- interface of Ga₀.₁₈₇₅In₀.₈₁₂₅As with AlSb₀.₉₃₇₅As₀.₀₆₂₅, pseudomorphic on In₀.₄₃₇₅Ga₀.₅₆₂₅As(001): ML-HSE06+SOC (remark: this method failed a lab check) conduction band step from In₀.₈₁₂₅Ga₀.₁₈₇₅As to AlAs₀.₀₆₂₅Sb₀.₉₃₇₅ 0.94 eV
- glassy 74.2GeO₂–25.8In₂O₃ (mol%): ML-r²SCAN+rVV10 (remark: a learned potential made the glass) tensile modulus 84 GPa
- rhombohedral titanium tantalum phosphide (TiTaP₂) in R-3m, #166: ML-r2SCAN elastic shear modulus 94 GPa
- monoclinic SSeSn₂ in P2₁/c, #14: ML-r²SCAN+rVV10 elastic shear modulus 18.7 GPa
- amorphous B56Sr36Si8 oxynitride with 47% N: ML-r²SCAN+rVV10 (remark: a learned potential made the glass) energy of formation from the elements -2.06 eV/atom
- Pd(100) deposited on Cu₃Al(100): ML-r²SCAN+rVV10 (remark: this method failed a lab check) work of separation 4.20 J/m2
- monoclinic strontium bismuth aluminum oxide (SrBi₂Al₄O₁₀) in P2₁/c, #14, Bi-on-Sr antisite: ML-r²SCAN with HSE06 band edges (remark: further charges may be stable) (0/+) CTL above the VBM 3.31 eV
- Ba3Ir4Al4 in I-43m: ML-r2SCAN ΔHf -0.61 eV/atom
- tetragonal AsCdFMg in P4/nmm, #129, absolute temperature 300 K: ML-r2SCAN isotopically pure κph 1.84 W/(m K)
- glassy As₄₀Te₃₁Se₂₁S₈: ML-r²SCAN+rVV10 (remark: a learned potential made the glass) energy of formation from the elements 0.04 eV/atom
- rhombohedral Mo₃Cs₄ intermetallic in R-3, #148, (3-1-21) surface: ML-r2SCAN work function Φ 1.92 eV
- glassy 76.8ZrO₂–17.9HfO₂–5.3Ga₂O₃ (mol%): ML-r²SCAN+rVV10 (remark: a learned potential made the glass) energy of formation from the elements -3.54 eV/atom
- melt-quenched amorphous Fe₆₅B₂₄Ta₁₁: ML-r2SCAN (remark: a learned potential made the glass; the modulus is about 15% above a fully relaxed glass's) tensile modulus 187 GPa
- orthorhombic Ba₂Zn₄Al intermetallic in Ibam, #72: ML-r2SCAN estimated band gap Eg 0.00 eV
- orthorhombic As₂O₁₂TeTi₂ in Cmcm, #63, absolute temperature 300 K: ML-r2SCAN isotopically pure κph 4.8 W/(m K)
- interface of CdTe₀.₈₇₅Se₀.₁₂₅ with Hg₀.₅Mg₀.₅Se₀.₁₂₅Te₀.₈₇₅, pseudomorphic on CdTe(110): ML-HSE06+SOC (remark: this method failed a lab check) conduction band step from CdSe₀.₁₂₅Te₀.₈₇₅ to Hg₀.₅Mg₀.₅Se₀.₁₂₅Te₀.₈₇₅ -0.15 eV
- Ni9Au8Ga8 in F-43m, neutral Ni vacancy, Ni-rich: ML-r2SCAN formation enthalpy 0.04 eV
- bilayer CrGeSe: ML-r²SCAN+rVV10 (remark: this method failed a lab check) work of separation 0.409 J/m2
- rhombohedral tantalum vanadium iridium nitride (TaV₂IrN) in R3m, #160: ML-r2SCAN ΔHf -0.87 eV/atom
- YRh₅/Si(001) stack: ML-r²SCAN with HSE06 band edges (remark: this method failed a lab check) electron barrier height 0.53 eV
- Sr2HgGe in Fm-3m, (111) surface: ML-r2SCAN ionization energy 2.63 eV
- glassy 37.8B₂O₃–30.3Al₂O₃–20.2TiO₂–11.8SiO₂ (mol%): ML-r2SCAN (remark: a learned potential made the glass) static dielectric constant 6.43
- Si16H15Se2N3O2 in P-1: ML-r²SCAN+rVV10 me* 2.31 m₀
- triclinic K₄O₂₂PoTi₉ in P1, #1: ML-r²SCAN and HSE06 ε∞ 4.16